At the ML-r2SCAN level, Y2IrGa3 (Cm) shows a resistivity times mean free path of 18.1 ×10⁻¹⁶ Ω m².
According to ML-r2SCAN+rVV10, K3GaTe3 (C2/m) has a formation energy with spin-orbit coupling of -1.03 eV/atom.
At the ML-r2SCAN+U+rVV10 level, monoclinic Rb$_{5}$Ti$_{3}$Mn$_{4}$Br$_{21}$ (C2/m) (at 300 K) shows a lattice thermal conductivity of 0.45 W/(m K).
At the ML-HSE06+SOC level, the ZnCdSe (43.75% Zn)/Zn$_{0.0625}$Cd$_{0.3125}$Mg$_{0.625}$Se heterojunction, pseudomorphic on InP(001) shows an estimated first layer's gap of 1.69 eV.
At the ML-r2SCAN level, hexagonal Ti$_{4}$AlSbNi$_{2}$ (P$\bar{6}$m2) shows a daylight through a 10 nm film of 22.3 %.
At the ML-r2SCAN+rVV10 level, amorphous Hf55Al23Zr22 oxynitride with 19% N (remark: a learned potential made the glass) shows a mean bond length of 2.074 Å.
At the ML-r2SCAN level, δ-Al(OH)$_{3}$ (at 300 K) shows a tunnelling percent of conductivity of 4.8.
According to ML-HSE06, rhombohedral Cs$_{2}$Ba(CO$_{3}$)$_{2}$ (R$\bar{3}$m) has an estimated least direct gap of 5.63 eV.
According to ML-r2SCAN, rhombohedral Sr$_{6}$HoY(BO$_{3}$)$_{6}$ (R$\bar{3}$) has a Debye temperature of the mean phonon frequency of 885 K.
At the ML-r2SCAN+rVV10 level, orthorhombic CaSn$_{4}$O$_{5}$ (Immm) shows a zero point energy of 47.5 meV/atom.
According to ML-r2SCAN, tetragonal SrIrAgGa$_{2}$ (P4/nmm) has a hydrostatic bulk modulus of 84 GPa.
At the ML-r2SCAN+rVV10 level, Li (110)/ZrO$_{2}$ (210) (polar orthorhombic hafnia structure) (remark: this method failed a lab check) shows a work of adhesion (at most twice the metal's surface energy) of 1.12 J/m².
At the ML-r2SCAN level, cubic In$_{2}$Ga$_{5}$BAu$_{4}$ (I$\bar{4}$3m) shows a states at the Fermi level of 0.307 per eV per atom.
At the ML-r2SCAN+rVV10 level, orthorhombic Sc$_{3}$Si$_{4}$Bi$_{3}$ (Pmm2) shows a states at the Fermi level of 0.352 per eV per atom.
According to ML-r2SCAN, rhombohedral Ca$_{4}$PdPtCu$_{2}$ (R$\bar{3}$m) has an interband ε2 (1.5 eV) of 19.3.
At the ML-r2SCAN level, Ca2Ag3Ga4Sn (P-4m2) shows an interband ε2 (2 eV) of 16.7.
At the ML-r2SCAN level, tetragonal Fe$_{5}$Tc$_{2}$Sb (I4/mcm) shows a resistivity times mean free path along worst axis of 19.2 ×10⁻¹⁶ Ω m².
According to ML-r2SCAN+rVV10 and r2SCAN, tetragonal Li$_{7}$BiSe$_{2}$ (I4/mmm) has a hole polaron mass of 0.97 m_e.
At the ML-r2SCAN+rVV10 level, Fd-3m Ge(100) on Pnma LaYO3(100) shows an interface dipole of 1.91 eV.
According to ML-r2SCAN, orthorhombic Ba$_{2}$Np$_{3}$TaO$_{12}$ (Pmm2) has a vibrational free energy (298 K) of 18 meV/atom.
According to ML-r2SCAN, monoclinic Mg$_{2}$Y$_{8}$Ga (P2/c) has a Young's modulus of 56 GPa.
According to ML-r2SCAN, PtSr4Au5 (P1) has an interband ε2 (2 eV) of 9.4.
According to ML-r2SCAN, monoclinic CaGe(PO$_{4}$)$_{2}$ (C2/m) has a cohesive energy of 5.51 eV/atom.
At the ML-r2SCAN level, tetragonal Ti$_{4}$SnO$_{10}$ (P$\bar{4}$2$_{1}$m) shows a vibrational free energy (100 K) of 70.1 meV/atom.
According to ML-r2SCAN+rVV10, orthorhombic Cs$_{2}$Ce$_{2}$O$_{5}$ (Cmce) has a hole density of states mass of 6.2 m_e.
At the ML-r2SCAN level, Ti3In (P21/m) shows a width of hyperbolic range of 0.000 eV.
At the ML-r2SCAN level, monoclinic Sr$_{3}$In$_{3}$Si$_{2}$Pd$_{3}$ (Cm) shows a width of hyperbolic range of 0.000 eV.
At the ML-r2SCAN level, tetragonal Ba$_{2}$Au$_{3}$Ga$_{4}$Ge (P$\bar{4}$m2) shows a unscreened plasma energy of free electrons of 4.11 eV.
At the ML-r2SCAN level, orthorhombic KO$_{2}$ (Pnnm) (at 300 K) shows a heat capacity weighted anharmonic linewidth percent of frequency of 7.34.
According to ML-r2SCAN, tetragonal InEuPS$_{4}$ (I4$_{1}$/acd) has a minimum lattice thermal conductivity of 0.510 W/(m K).
At the ML-r2SCAN+U level, trigonal Sr$_{10}$Zr$_{2}$Cr$_{5}$In$_{3}$O$_{30}$ (P$\bar{3}$) shows a Young's modulus of 205 GPa.
At the ML-r2SCAN+SOC level, triclinic C$_{9}$H$_{13}$In (P$\bar{1}$) shows a conduction spin splitting of 0.0 meV.